crystal & symmetry & method & electron band mass [m0] \\
\hline
orthorhombic C5H8Ni2N4 & Pna21 & ML-r2SCAN+rVV10 & 4.5 \\
orthorhombic Mn3ClF5 & Cmmm & ML-r2SCAN+U & 0.50 \\
hexagonal BiSF & P63/mmc & ML-DFT (r2SCAN) & 0.29 \\
monoclinic CaCrMn2O8 & C2/m & ML-r2SCAN+U & 4.6 \\